Estimates, from a fitted model

Table. ML-estimated band-gap energy [electron volts].
tetragonal LiSc5Se12Sr4 [P-421c, no. 114]: 1.9
Zn3Tl2Se4: 2.0
Hg7K19Ge4Se19H19N4: 2.1
monoclinic BiI0.1Br0.9 [C2/m, no. 12]: 0.32
Sr0.3Ba0.7CeO3: 3.9
CdLiAs: 0.60
V3NaS2O12: 2.0
Ga0.58In1.42Se3: 2.0
HoSb0.1N0.9: 1.4
monoclinic AgBi3K2Se6 [C2/c, no. 15]: 0.75
TlAgSe0.8S0.2: 0.75
CsNa0.6K0.4S: 3.2
Ga2SrSe4: 2.9
CaSr2As2: 1.7
Cs6PSe5Cl: 2.6
Fe0.6Mg0.114Zn0.266Mn0.02CO3: 3.3
Li0.2K1.8TeCl6: 2.5
orthorhombic BiPt2S2Br3 [Cmcm, no. 63]: 1.3
LiAlSb2O7 [P21]: 4.5
HgCaGeSe4: 2.2
SrLiAlO3: 6.5
La2MnNi0.97Mg0.03O6: 1.4
Zn0.1Ga0.9Sb0.95Te0.05: 0.77
Ta3NaBa2O10: 3.8
SrLi2SiS4: 4.3
Rb1.9Ho2Cu2.1Se5: 1.8
LaBaAsO: 1.3
La1.3Gd0.7NCl3: 4.2
Ag2SiSe3: 1.9
Cu0.85Ag0.15AlBr4: 4.3
Li7GaLa4B6O20: 6.0
Eu1.7Sr0.3HgS5: 1.5